These calculated values have been blurred a little, so none is exact

| Formula | Space group | Case | Theory | Remark | Result |
|---|---|---|---|---|---|
| bulk hexagonal BN | - | N vacancy and one Si atom in place of a host B atom on neighbouring sites | approximate HSE06 | - | transition level for -1/-2 relative to the VBM 5.28 eV |
| monoclinic ZrO2 | P21/c | Ga on Zr's site next to a vacancy of O | approximate HSE06 | - | thermodynamic charge transition level (+1/-1) from the valence band 3.76 eV |
| wurtzite GaN | P63mc | single N interstitial next to Fe occupying one Ga site | approximate HSE06 | - | ε(+2/+1) above the valence band maximum 0.92 eV |
| silicon | - | Au on Si's site next to interstitial Fe | approximate HSE06 | - | transition level above valence band (+1/0) 0.44 eV |
| hexagonal La2O3 | P-3m1 | Si_La-H_i pair | approximate HSE06 | - | 0/-2 ionization level above the VBM 5.4 eV |
| Hf0.5Zr0.5O2 in hafnia's polar orthorhombic form, with Hf and Zr in alternate (001) planes | - | nitrogen on the oxygen site | approximate HSE06 | - | energy of the +2/+1 transition above the valence band top 1.83 eV |
| 4H-SiC | - | carbon self-interstitial next to vanadium incorporated on the silicon sublattice | approximate hybrid DFT (HSE06) | - | (0/1+) CTL above the VBM 1.21 eV |
| bulk 2H-WSe2 | - | chlorine replacing a selenium atom beside chlorine substituting for selenium | approximate HSE06 | - | ε(0/-1) − E_V 1.41 eV |
| diamond | - | Mg at a C site paired with Sn on the C site | approximate HSE06 | - | E(+1/0) − E_VBM 0.6 eV |
| α-quartz SiO2 | - | F in place of one O atom next to S substituting for O | approximate HSE06 | F_O–S_O(+1) has rearranged away from the named sites; the host may rearrange around F_O–S_O(+2) | transition level above valence band (+2/+1) 0.23 eV |
| crystalline InGaZnO4, with Ga and Zn ordered in rows | - | Li on Zn's site next to N on O's site | approximate HSE06 | - | ε(+3/-1) − E_V 1.19 eV |
| anatase (TiO2) | - | nearest-neighbor pair of substitutional Nb on the Ti sublattice and Al in place of one Ti atom | approximate HSE06 | the host may rearrange around Al_Ti–Nb_Ti(+2) | ε(+2/+1) referenced to the valence band edge 0.13 eV |
| fluorite CaF2 | - | single H interstitial with the La-on-Ca substitution as its nearest neighbour | approximate HSE06 | the host may rearrange around La_Ca–H_i(-1) | ε(0/-1) − E_V 9.21 eV |
| baddeleyite-type HfO2 | - | magnesium atom occupying a hafnium site | approximate HSE06 | the host may rearrange around Mg_Hf(+2); the host may rearrange around Mg_Hf(+1) | +2/+1 level, VBM-referenced 0.17 eV |
| orthorhombic Si2N2O | - | first-neighbour pair formed by an empty O lattice site and a vacant O site | approximate HSE06 | - | location of ε(-1/-2) above the valence band edge 6.33 eV |
| zinc-blende GaSb | F-43m | nearest-neighbor pair of an extra, interstitial H atom and a Sb vacancy | approximate HSE06 | v_Sb–H_i(-1) can rearrange into a lower defect; v_Sb–H_i(-3) can rearrange into a lower defect; v_Sb–H_i can rearrange into a lower defect; at or just beyond a band edge in HSE06 | ε(-1/-3) − E_V 0.59 eV |
| alpha-SnO | P4/nmm | O vacancy | approximate HSE06 | - | position of the +2/0 level above the VBM 0.42 eV |
| zinc-blende GaAs | - | Cu on Ga's site next to Si on As's site | approximate HSE06 | Cu_Ga–Si_As can rearrange into a lower defect | transition level above valence band (-1/-2) 0.96 eV |
| diamond-cubic Ge | Fd-3m | P on Ge's site next to a vacancy of Ge | approximate HSE06 | - | -2/-3 charge-state transition energy above the VBM 0.56 eV |
| wurtzite AlN | - | Li on Al's site next to interstitial H | approximate HSE06 | - | 0/-1 ionization level above the VBM 0.84 eV |
| wurtzite ZnO | - | S occupying one O site as a nearest neighbour of Na occupying one Zn site | approximate HSE06 | - | transition level for +3/+1 relative to the VBM 1.02 eV |
| ZrSiO4 | I41/amd | F_O-V_Zr pair | approximate HSE06 | the host may rearrange around F_O–v_Zr(+2); a lower state of F_O–v_Zr(+2) may be missing; the host may rearrange around F_O–v_Zr(+1) | E(+2/+1) − E_VBM 0.69 eV |
| α-Al2O3 | R-3c | nearest-neighbor pair of a hydrogen atom at an interstitial site and calcium in place of one aluminum atom | approximate HSE06 | - | +2/+1 level relative to the VBM -0.27 eV |
| β-Si3N4 | - | nearest-neighbor pair of O substituting for N and Mg in place of one Si atom | approximate HSE06 | - | (0/-1) level measured from the valence band maximum 0.8 eV |